Read every value below as a machine-learned estimate of what the stated method would give, not as a calculation or measurement. Some random noise has been added.

Estimated interfacial work of separation (both surfaces relaxed, impurity retained by the one that binds it more strongly) for the Cu(001)/Fe2P-structured Pd2Si(11-21) interface with 0.19 ML of O (remark: this method has passed no lab check, and failed one on pairs that react) (ML-estimated r2SCAN+rVV10): about 2.3 J/m^2.
Applied to Ag(001) on Al-terminated 211 MAX-structured Ti2AlN(0001) with Cl at an areal density of 6.5 nm^-2 where the two meet (remark: not checked against measurements), ML-estimated DFT (r2SCAN) gives the relaxed work of separation (cost per unit area of detaching the film, with the impurity on the more favourable face) as about 0.2 J/m^2.
For the work of separation after relaxation of Co(0001) in contact with HfO2(111) (baddeleyite type) across an interface containing O at a dose of 1.0e15 cm^-2 (remark: this method failed a lab check: a work of adhesion's change between two substrates), ML-estimated r2SCAN+rVV10 yields 0.9 J/m^2.
System: Cu(111) on ZrO2-terminated cubic perovskite-structured BaZrO3(001) with C impurities at 1.2e15 cm⁻² trapped beneath the film (remark: this method failed a lab check: a work of adhesion's change between two substrates); functional: ML-estimated r2SCAN+rVV10; separation energy per unit area (after relaxation, impurity kept on the side that minimizes the energy): 0.5 J/m^2.
Method: ML-estimated DFT (r2SCAN); property: relaxed interfacial work of separation; structure: an overlayer of Au(111) on fluorite-structured CeO2(110) with 0.82 ML of Cl at the buried interface (remark: not checked against measurements); value: 0.5 J/m^2.
For a system consisting of Ba(110) on rock salt-structured TiC(110) with S at an areal density of 3.8 nm^-2 where the two meet (remark: not checked against measurements), the ML-estimated DFT (r2SCAN) relaxed work of separation (impurity left on the energetically preferred surface) is 1.8 J/m^2.
